Estimated by a model fitted to DFT

| formula | functional | remark | result |
|---|---|---|---|
| Im-3m K(111) on I4/mcm Ta2Ni(211) | ML-estimated r2SCAN+rVV10 | - | separation work 1.1 J/m² |
| Pn-3m SiC2N4(110) on F-43m BAs(110) | ML-estimated r2SCAN+rVV10 | - | separation work 0.7 J/m² |
| Im-3m V(110) on P6/mmm YCu5(11-21) | ML-estimated r2SCAN+rVV10 | - | separation work 3.6 J/m² |
| Pm-3m HoRh(111) on Fm-3m NaBr(100) | ML-estimated r2SCAN+rVV10 | this method failed a lab check: work of separation | separation work 0.7 J/m² |
| P213 RhSi(110) on Im-3m Na(110) | ML-estimated r2SCAN+rVV10 | - | separation work 1.5 J/m² |
| I4/mmm ZrH2(112) on Fm-3m ScS(100) | ML-estimated r2SCAN+rVV10 | - | separation work 1.2 J/m² |
| Pnma Ni2Ge(001) on P-421c Pd4S(100) | ML-estimated r2SCAN+rVV10 | - | separation work 3.6 J/m² |
| Fm-3m TaN(100) on Fm-3m Ag(110) | ML-estimated r2SCAN+rVV10 | - | separation work 1.6 J/m² |
| Pmmn Ag3Sn(001) on P42/mnm IrO2(110) | ML-estimated r2SCAN+rVV10 | - | separation work 1.8 J/m² |
| Cmcm Y3Ge4(001) on Im-3m Fe(111) | ML-estimated r2SCAN+rVV10 | - | separation work 3 J/m² |
| P42/mnm MoO2(101) on P6/mmm YGa2(0001) | ML-estimated r2SCAN+rVV10 | - | separation work 3.3 J/m² |
| Pmc21 ScAlN2(010) [wurtzite (10-10)] on Pnma LaInO3(001) | ML-estimated r2SCAN+rVV10 | - | separation work 2.1 J/m² |
| P-3m1 Ag2F(01-11) on I4/m Hf5Te4(110) | ML-estimated r2SCAN+rVV10 | - | separation work 1.5 J/m² |
| Pm-3m LuMg(100) on P4/mmm PdHg(110) | ML-estimated r2SCAN+rVV10 | - | separation work 2.9 J/m² |
| CuZn(110) on SrMoO4(001) | ML-estimated r2SCAN+rVV10 | this method failed a lab check: a work of adhesion's change between two substrates | ideal work of separation (W_sep) 0.5 J/m² |
| Pd(111) on Sr-terminated SrVO3(001) | ML-estimated r2SCAN+rVV10 | this method has passed no lab check, and failed one on pairs that react | ideal work of separation (W_sep) 1.5 J/m² |
| P63/mmc Be(0001) on P6/mmm YCu5(10-10) | ML-estimated r2SCAN+rVV10 | - | separation work 2.9 J/m² |
| P63/mmc C(0001) on C2/m NbTe2(20-1) | ML-estimated r2SCAN+rVV10 | - | separation work 0.3 J/m² |
| Al(111) on Ta3N5(110) | ML-estimated r2SCAN+rVV10 | this method failed its lab check | ideal work of separation (W_sep) 1.3 J/m² |
| I41/amd WB(001) on Pm-3m RuAl(110) | ML-estimated r2SCAN+rVV10 | - | separation work 5 J/m² |
| Cmcm ZrSi(010) on P63mc MgTe(10-10) | ML-estimated r2SCAN+rVV10 | this method failed a lab check: work of separation | separation work 0.7 J/m² |
| Ga(010) on Ga-terminated Ti2GaC(0001) | ML-estimated r2SCAN+rVV10 | this method has passed no lab check, and failed one on pairs that react | ideal work of separation (W_sep) 2.1 J/m² |
| TiAl(101) on VN(001) | ML-estimated r2SCAN+rVV10 | this method has passed no lab check, and failed one on pairs that react | ideal work of separation (W_sep) 2.5 J/m² |
| Immm V3B4(001) on Fm-3m YSb(100) | ML-estimated r2SCAN+rVV10 | - | separation work 3.1 J/m² |
| P21/m TaSe3(001) on Fm-3m HfN(100) | ML-estimated r2SCAN+rVV10 | - | separation work 1.9 J/m² |
| Pnma PtGe(101) on P6/mmm NbB2(0001) | ML-estimated r2SCAN+rVV10 | - | separation work 4.4 J/m² |
| I4/m CsAgO(110) on P63/mmc MoSe2(0001) | ML-estimated r2SCAN+rVV10 | - | separation work 0.3 J/m² |
| Cmcm ZrSi(010) on Cmc21 K2Se3(010) | ML-estimated r2SCAN+rVV10 | this method failed a lab check: work of separation | separation work 1.5 J/m² |
| P21/c Ba3P14(010) on I41/amd GdVO4(110) | ML-estimated r2SCAN+rVV10 | - | separation work 0.7 J/m² |
| R-3m MoB2(10-11) on Pnma BiF3(100) | ML-estimated r2SCAN+rVV10 | this method failed a lab check: work of separation | separation work 1.8 J/m² |
| Pnma Fe3C(010) on P-3m1 MgO2H2(0001) | ML-estimated r2SCAN+rVV10 | this method failed a lab check: work of separation | separation work 0.5 J/m² |
| Fd-3m LaMg2(110) on Fd-3m C(110) | ML-estimated r2SCAN+rVV10 | this method failed a lab check: work of separation | separation work 3.6 J/m² |